Estimates for ideal, clean interfaces

At the estimated r2SCAN+rVV10 level, Au (100)/AlB₂ (101̄1) shows an ideal work of separation (W_sep) of 2.42 J m-2.
According to estimated r2SCAN+rVV10, cubic ZnS (110)/TbNiSb (100) has an ideal work of separation (W_sep) of 1.02 J m-2.
At the estimated r2SCAN+rVV10 level, P-4m2 InGaAs2(100) [zincblende (110)] on Pm-3m BaSnO3(100) shows an ideal work of separation (W_sep) of 1.16 J m-2.
According to estimated r2SCAN+rVV10, Au (100)/AuSn (101̄1) has an ideal work of separation (W_sep) of 1.95 J m-2.
At the estimated r2SCAN+rVV10 level, SrRuO₃ (010)/VN (100) shows an ideal work of separation (W_sep) of 4.24 J m-2.
At the estimated r2SCAN+rVV10 level, Gd₃BiO₃ (100)/K₂Te (110) shows an ideal work of separation (W_sep) of 0.72 J m-2.
At the estimated r2SCAN+rVV10 level, P-6m2 WC(11-20) on P6/mmm LaCu2(10-10) shows an ideal work of separation (W_sep) of 3.4 J m-2.
At the estimated r2SCAN+rVV10 level, I4/m Ti4O5(001) on Im-3m W(100) shows an ideal work of separation (W_sep) of 3.77 J m-2.
According to estimated r2SCAN+rVV10, ErAs (100)/Sn (101) has an ideal work of separation (W_sep) of 0.89 J m-2.
According to estimated r2SCAN+rVV10, LuIr₂ (100)/Ta₂AlC (0001) has an ideal work of separation (W_sep) of 5.17 J m-2.
According to estimated r2SCAN+rVV10, TiSi (001)/ScB₂ (0001) has an ideal work of separation (W_sep) of 3.85 J m-2.
At the estimated r2SCAN+rVV10 level, Zn(0001) on CaF2(111) (fluorite structure) (remark: this method failed a lab check: a work of adhesion's change between two substrates) shows a separation work of 0.38 J m-2.
According to estimated r2SCAN+rVV10, CsCl (110)/K₂PdCl₄ (001) has an ideal work of separation (W_sep) of 0.3 J m-2.
According to estimated r2SCAN+rVV10, bcc W (111)/Tc (0001) has an ideal work of separation (W_sep) of 5.12 J m-2.
According to estimated r2SCAN+rVV10, TaGe₂ (0001)/CeO₂ (111) (remark: this method failed a lab check: work of separation) has an ideal work of separation (W_sep) of 1.86 J m-2.
At the estimated r2SCAN+rVV10 level, PrMg (100)/YMg (110) shows an ideal work of separation (W_sep) of 1.6 J m-2.
According to estimated r2SCAN+rVV10, hexagonal MoTe₂ (0001)/ZnSiO₃ (100) has an ideal work of separation (W_sep) of 0.49 J m-2.
According to estimated r2SCAN+rVV10, IrGe (101)/WC (101̄0) has an ideal work of separation (W_sep) of 3.5 J m-2.
According to estimated r2SCAN+rVV10, MoO₃ (100)/NbRuSb (110) has an ideal work of separation (W_sep) of 2.05 J m-2.
According to estimated r2SCAN+rVV10, the NiAl (110)/Y₂SiO₅ (1̄11) interface (remark: this method failed a lab check: a work of adhesion's change between two substrates) has a separation work of 1.32 J m-2.
According to estimated r2SCAN+rVV10, SmSI (0001)/CuCl (100) has an ideal work of separation (W_sep) of 0.25 J m-2.
At the estimated r2SCAN+rVV10 level, TmAu (100)/TbMg (100) shows an ideal work of separation (W_sep) of 2.83 J m-2.
At the estimated r2SCAN+rVV10 level, FeAl₃Si₂ (100)/VB₂ (101̄2) shows an ideal work of separation (W_sep) of 3.34 J m-2.
According to estimated r2SCAN+rVV10, HfB₂ (101̄1)/Nb (110) has an ideal work of separation (W_sep) of 4.2 J m-2.
At the estimated r2SCAN+rVV10 level, P63/mmc MnBi(10-10) on Fd-3m LuIr2(110) shows an ideal work of separation (W_sep) of 2.8 J m-2.
According to estimated r2SCAN+rVV10, P63/mmc BN(0001) on R-3m Ba2PCl(10-14) has an ideal work of separation (W_sep) of 0.34 J m-2.
According to estimated r2SCAN+rVV10, PtTe₂ (0001)/NdMg₂ (111) has an ideal work of separation (W_sep) of 1.85 J m-2.
According to estimated r2SCAN+rVV10, Cu₂CdSnS₄ (001)/AlAs (100) has an ideal work of separation (W_sep) of 1.07 J m-2.
According to estimated r2SCAN+rVV10, Ga₄GeO₈ (001)/Ca₂Si (001) has an ideal work of separation (W_sep) of 1.71 J m-2.
According to estimated r2SCAN+rVV10, cubic C (111)/InBr (110) has an ideal work of separation (W_sep) of 1.18 J m-2.
According to estimated r2SCAN+rVV10, WC (112̄0)/CuGaS₂ (103) (remark: this method failed a lab check: work of separation) has an ideal work of separation (W_sep) of 2.71 J m-2.
According to estimated r2SCAN+rVV10, P-6m2 TaN(10-11) on P4/mmm MnIr(110) has an ideal work of separation (W_sep) of 4.6 J m-2.